Learned estimates of DFT results for possibly hypothetical materials (not calculations)

ML-HSE run on AgV3IrO6 (R-3c) finished: predicted band-gap energy = 0.71 eV